{"formula": "lithium holmium hafnium sulfide (Li3Ho7Hf6S20)", "sg": "Fd-3m, #227", "xc": "ML-DFT-r2SCAN", "remark": "4f levels left out", "predicted band gap [eV]": 0.00}
{"formula": "HfPdCu", "sg": "P-6m2", "xc": "ML-DFT-r2SCAN", "predicted band gap [eV]": 0.00}
{"formula": "CaIr4Ge2", "sg": "P42/mnm", "xc": "ML-DFT-r2SCAN", "predicted band gap [eV]": 0.00}
{"formula": "scandium titanium tin carbide (ScTi3Sn2C2)", "sg": "P3m1, #156", "xc": "ML-DFT-r2SCAN", "predicted band gap [eV]": 0.00}
{"formula": "C15H18Cl2Se3", "sg": "P-1, #2", "xc": "ML-r2SCAN+rVV10", "predicted band gap [eV]": 2.35}
{"formula": "Mg3Y2PmH3N4", "sg": "I4132, #214", "xc": "ML-DFT-r2SCAN", "remark": "4f levels left out", "predicted band gap [eV]": 2.21}
{"formula": "RbMgSb", "sg": "F-43m", "xc": "ML-DFT-r2SCAN", "predicted band gap [eV]": 1.35}
{"formula": "zinc cadmium beryllium telluride (ZnCd2BeTe4)", "sg": "Cmme, #67", "xc": "ML-r2SCAN+rVV10", "predicted band gap [eV]": 1.80}